A fitted model's guesses for real and hypothetical materials (not simulated directly):

ML-r2SCAN predicts that Ho3Rh3Al8 (P4mm) (remark: 4f levels left out) has a predicted Eg of 0.0 eV. ML-r2SCAN+rVV10 gives Ga2FeSiTe9As2 (R3) a predicted Eg of 0.5 eV. ML-r2SCAN predicts that Pd4Cu3Sb (I4/mmm) has a predicted Eg of 0.0 eV. ML-r2SCAN predicts that Cr3Rb2Te7Tm7 (C2/m) (remark: 4f levels left out) has a predicted Eg of 0.0 eV. ML-r2SCAN predicts that AgLa2Pd4Rh3 (P-4m2) has a predicted Eg of 0.0 eV. ML-r2SCAN+U predicts that NbCdF6 (Fm-3m) has a predicted Eg of 0.9 eV. ML-r2SCAN+rVV10 gives B14H14O3P2S (P-1) a predicted Eg of 3.9 eV. ML-r2SCAN+rVV10 predicts that Br2OTi (Immm) has a predicted Eg of 1.2 eV. ML-r2SCAN predicts that BaInPd10 (Pmmm) has a predicted Eg of 0.0 eV. ML-r2SCAN+rVV10 gives CaRb2S4Sn2 (C2/m) a predicted Eg of 1.2 eV. ML-r2SCAN predicts that Fe8LaN4 (I4/mmm) has a predicted Eg of 0.0 eV. ML-r2SCAN gives Gd3Ag4Hg2 (P-62m) a predicted Eg of 0.0 eV.